Every entry in this file is a machine-learned estimate of what the listed functional would return, not a calculated or measured result. Some random noise has been added.

If you need the minimum segregation energy (interface minus semiconductor interior, at the most favourable site) for the W interstitial at the SiGe(001) face beneath a layer of TiPdGe (remark: an idealized interface), surrogate r2SCAN gives -2.54 eV.
For the segregation energy (dopant energy at the best interface site minus that inside the semiconductor) for Zr on Si(111) with a single Ge atom replacing Si at the interface (remark: an idealized interface), the surrogate r2SCAN value is 0.1 eV.
Method: surrogate r2SCAN; property: segregation energy per dopant atom; structure: one Co atom in an interstitial position placed at the YIn3-on-Si(110) interface (remark: an idealized interface); value: about -1.6 eV.
If surrogate r2SCAN is used for Se on a host lattice site in the interfacial region of Ni2Si/Ge(111) (remark: an idealized interface), the resulting segregation energy (minimum dopant energy over interface sites minus its energy within the semiconductor) is -1.5 eV.
According to surrogate r2SCAN, the best-site segregation energy (interface minus semiconductor interior) for the Ir/Si(111) interface with the Ta_i defect (remark: an idealized interface) equals -2.1 eV.
The value we adopt for the surrogate r2SCAN interfacial segregation energy (energy at the preferred interface site, taking the semiconductor interior as zero) of an interstitial Hf atom sitting between the Ta2Ni (relaxed from COD 1524530) film and the Si(111) surface (remark: an idealized interface) is -3.3 eV.
Using surrogate r2SCAN, we find that the dopant segregation energy (positive if the dopant prefers the semiconductor interior to every interface site) for the vanadium interstitial where V5Si3 (relaxed from COD 1539602) meets Ge(001) (remark: an idealized interface) is -2.89 eV.
Using surrogate r2SCAN, we find that the energy of segregation (dopant at the optimal interface site minus dopant in the semiconductor) for the S_Ge substitutional defect at the interface between Bi (arsenic type) and Ge(111) (remark: an idealized interface) is -1.4 eV.
For an extra Li atom between lattice sites at the interface of Si(001) with an overlayer of amorphous In0.8Nb0.2O1.7 (remark: an idealized interface; a learned potential made the glass), surrogate r2SCAN gives the minimum segregation energy (interface minus semiconductor interior, at the most favourable site) as about -2.1 eV.
The bulk-to-interface segregation energy that surrogate r2SCAN assigns to NbCrN on Si(001) with a single As atom replacing Si at the interface (remark: an idealized interface) is about -0.46 eV.
The table lists the surrogate r2SCAN dopant segregation energy for an interface between WGe2 (MoSi2 type) and Si(110) containing one Al atom in place of a host Si atom (remark: an idealized interface) as about -0.7 eV.
We report the surrogate r2SCAN dopant segregation energy (positive if the dopant prefers the semiconductor interior to every interface site) for WIr on SiGe(001) with the F interstitial at the interface (remark: an idealized interface) as -1.3 eV.
For a system consisting of a single Fe interstitial at an interface site in the NiGa/SiGe(001) stack (remark: an idealized interface), the surrogate r2SCAN segregation energy is -2.5 eV.
In this work, the segregation energy (best interface site versus semiconductor bulk, negative values favour pile-up) for one Ge atom in place of a host Si atom at the buried interface of Cr3Si-covered Si(001) (remark: an idealized interface) at the surrogate r2SCAN level is about 0.20 eV.
The interfacial segregation energy that surrogate r2SCAN assigns to substitutional Bi on the Si site where TiSb meets Si(001) (remark: an idealized interface) is -0.97 eV.
For the interfacial dopant segregation energy of a single Na interstitial in the interfacial region of Y5Ge3 (Mn5Si3 type)/Si(111) (remark: an idealized interface), surrogate r2SCAN yields about -0.9 eV.
